Surrogate-model predictions for materials that may not exist (not simulated directly):

[ML-HSE06, on the structure from r2SCAN+U] K₁₄Fe₄O₁₃ (P2₁/c, monoclinic): electronic permittivity = 2.83
[ML-r2SCAN and r2SCAN+rVV10] SrMgZnSiAsP₃ (P1̄, triclinic): electronic permittivity = 9.6
[ML-r2SCAN and PBEsol+U] graţianite (Bi₂MnS₄): electronic permittivity = 11.3
[ML-r2SCAN and HSE06] SrCa₃Ti₆Sn₂O₁₈ (R3m, rhombohedral): electronic permittivity = 5.31